Estimated by a model fitted to DFT

According to surrogate r2SCAN+rVV10, a Nb3Au(100) (Pm-3n)/NiSi(001) (Pnma) junction has a work per unit area to separate the interface into two free surfaces of 4.5 J/m².

According to surrogate r2SCAN+rVV10, Os(0001) in contact with BaO(110) (rock salt type) (remark: this method failed a lab check: a work of adhesion's change between two substrates) has a reversible work per unit area to separate the interface into two free surfaces of 1.22 J/m².

At the surrogate r2SCAN+rVV10 level, a Lu(0001) (P6_3/mmc)/FePt(101) (P4/mmm) junction shows a work per unit area to separate the interface into two free surfaces of 4.03 J/m².

According to surrogate r2SCAN+rVV10, a Ta5Si3(110) (I4/mcm)/NbP(001) (I4_1md) junction has a work per unit area to separate the interface into two free surfaces of 4.46 J/m².

At the surrogate r2SCAN+rVV10 level, a CaPtO3(110) (Cmcm)/CaTiO3(100) (Pnma) junction shows a work per unit area to separate the interface into two free surfaces of 3.25 J/m².

At the surrogate r2SCAN+rVV10 level, a TbHg(100) (Pm-3m)/Ti2InN(0001) (P6_3/mmc) junction shows a work per unit area to separate the interface into two free surfaces of 3.27 J/m².

According to surrogate r2SCAN+rVV10, a GeS(001) (Pnma)/Hf2N2S(01-11) (P-3m1) junction has a work per unit area to separate the interface into two free surfaces of 0.48 J/m².

At the surrogate r2SCAN+rVV10 level, a Nb4AlC3(0001) (P6_3/mmc)/CoGe2(201) (Cmce) junction shows a work per unit area to separate the interface into two free surfaces of 4.17 J/m².

At the surrogate r2SCAN+rVV10 level, Pm-3n Nb3Te(110) on P63/mmc Ti(0001) shows a work per unit area to separate the interface into two free surfaces of 4.57 J/m².

According to surrogate r2SCAN+rVV10, a ScAl3(100) (Pm-3m)/Cs2HgO2(001) (I4/mmm) junction (remark: this method failed a lab check: work of separation) has a work per unit area to separate the interface into two free surfaces of 0.48 J/m².

According to surrogate r2SCAN+rVV10, a HfSi(110) (Pnma)/Hf3Ge(110) (P4_2/n) junction has a work per unit area to separate the interface into two free surfaces of 4.04 J/m².

At the surrogate r2SCAN+rVV10 level, an YSe(100) (Fm-3m)/Rh2P(111) (Fm-3m) junction shows a work per unit area to separate the interface into two free surfaces of 2.09 J/m².